Estimates from a network trained on simulations for materials that may not exist (not simulated directly).

Formula, Functional, Remark, CBO (AlP − In0.5Ga0.5As) [eV]
In0.5Ga0.5As/AlP on GaAs(001), ML-HSE06 + spin-orbit coupling, this method failed a lab check, 0.04